# Predictions of a model fitted to DFT for real and hypothetical materials (not calculations)

ML-r²SCAN run on MgMn6Pd5O6 (space group No. 163) finished: reflectance (633 nm) = 42.1 %
ML-r²SCAN run on Ta4WRu5 (space group No. 123) finished: reflectance (633 nm) = 52.2 %
ML-r²SCAN run on Hf2Ti2C3 (space group No. 12) finished: reflectance (633 nm) = 44.0 %
ML-r²SCAN run on Zn5Ga3Cu2Ni5Pd5 (space group F-43m) finished: reflectance (633 nm) = 59.7 %
ML-r2SCAN+rVV10 run on AuGa2GeTe4 (space group P2/m) finished: reflectance (633 nm) = 55.0 %
ML-r²SCAN run on Sr2ScCo3In4 (space group No. 115) finished: reflectance (633 nm) = 56.2 %
ML-r²SCAN run on Ba6CeZn4Ga3Au9 (space group No. 187) finished: reflectance (633 nm) = 59.9 %
ML-r²SCAN run on MnNi5Si (space group No. 123) finished: reflectance (633 nm) = 61.0 %
ML-r²SCAN run on BaAu3Ga2 (space group No. 63) finished: reflectance (633 nm) = 56.8 %
ML-r²SCAN run on YNbW2C3 (space group No. 70) finished: reflectance (633 nm) = 50.4 %
ML-r²SCAN run on TaNb6In (space group No. 38) finished: reflectance (633 nm) = 63.6 %
ML-r²SCAN run on Zr16Ge4As3P3C6 (space group Pmc21) finished: reflectance (633 nm) = 48.0 %